None of the values below was calculated or measured; each is a machine-learned estimate of what the named method would yield. Some random noise has been added.

Applied to the rhenium–chlorine complex (Re_{Ge}–Cl_{i}) in diamond-cubic Ge (Fd-3m, no. 227), ML-estimated HSE06 gives the binding energy (positive if they attract) (between neutral defects) as 1.1 eV.
With ML-estimated r2SCAN, the interface segregation energy for one Pd atom in an interstitial position located at the Si(001)/Zn boundary (remark: an idealized interface) is -2.0 eV.
The interstitial trapping energy (energy before capture minus energy after, neutral charge states throughout) for Si-I containing the Sc interstitial attached to the Sn3V cluster, according to ML-estimated HSE06, is 1.6 eV.
Property: dopant segregation energy (positive if the dopant prefers the semiconductor interior to every interface site); system: one Bi atom in place of a host Ge atom at an interface site in the Lu3Si5 (AlB2 type with ordered vacancies)/Ge(001) stack (remark: an idealized interface); ML-estimated r2SCAN value: about -1.78 eV.
ML-estimated HSE06 pair binding energy (neutral pair from neutral constituents, positive = bound) for Ti on B's site next to interstitial Al in cubic BAs (F-43m): 2.6 eV.
